Estimated by a model fitted to DFT

Formula & Symmetry & Case & Theory & Result \\
\hline
4H-SiC & - & defect pair of antisite silicon on the carbon sublattice and substitutional indium on the silicon site & ML-predicted HSE06 hybrid DFT & Eb (In_Si^- + Si_C^0 -> (In_Si–Si_C)^-, positive means attraction) -0.36 eV \\
GaN & - & defect pair of hydrogen in an interstitial position and substitutional hafnium on the gallium site & ML-HSE06 hybrid DFT & Eb (Hf_Ga^+ + H_i^+ -> (Hf_Ga–H_i)^2+, positive means attraction) -0.27 eV \\
β-Ga2O3 & C2/m & Be on Ga's site next to Ta on Ga's site & ML-predicted HSE06 hybrid DFT & Eb (Be_Ga^- + Ta_Ga^2+ -> (Be_Ga–Ta_Ga)^+, positive means attraction) 1.08 eV \\
α-quartz SiO2 & P3221 & defect pair of lithium in an interstitial position and hydrogen in an interstitial position & estimated HSE06 hybrid DFT & Eb (H_i^+ + Li_i^+ -> (H_i–Li_i)^2+, positive means attraction) -1.15 eV \\
fluorite CaF2 & - & defect pair of hydrogen in an interstitial position and substitutional phosphorus on the calcium site & surrogate HSE06 hybrid DFT & Eb (EF = Ev + Eg/2, positive means attraction) 0.73 eV \\
ordered Hf0.5Zr0.5O2 & Pc & defect pair of substitutional sulfur on the oxygen site and substitutional calcium on the hafnium site, atomically ordered alloy & ML-predicted HSE06 hybrid DFT & Eb (Ca_Hf^2- + S_O^2+ -> (Ca_Hf–S_O)^0, positive means attraction) 1.2 eV \\
alpha-Al2O3 & - & defect pair of substitutional molybdenum on the aluminum site and substitutional calcium on the aluminum site & ML-estimated HSE06 hybrid DFT & Eb (Ca_Al^- + Mo_Al^2+ -> (Ca_Al–Mo_Al)^+, positive means attraction) 1.08 eV \\
ZnSe & - & defect pair of potassium in an interstitial position and substitutional indium on the zinc site & surrogate HSE06 hybrid DFT & Eb (In_Zn^+ + K_i^+ + 2 e⁻ -> (In_Zn–K_i)^0, positive means attraction) -0.2 eV \\
m-HfO2 & - & defect pair of copper in an interstitial position and substitutional tungsten on the hafnium site & ML-estimated HSE06 hybrid DFT & Eb (W_Hf^2+ + Cu_i^2+ -> (W_Hf–Cu_i)^4+, positive means attraction) -0.71 eV \\
cubic In2O3 & - & defect pair of substitutional iron on the indium site and substitutional carbon on the oxygen site & ML-estimated HSE06 hybrid DFT & Eb (EF = Ev + Eg/2, positive means attraction) 2.07 eV \\
Si & - & defect pair of sodium in an interstitial position and a substitutional nitrogen impurity & ML-predicted HSE06 hybrid DFT & Eb (neutral defects, positive means attraction) 1.38 eV \\
h-BN & P63/mmc & N on B's site next to P on B's site & ML-predicted HSE06 hybrid DFT & Eb (N_B^0 + P_B^2+ -> (N_B–P_B)^2+, positive means attraction) 0.64 eV \\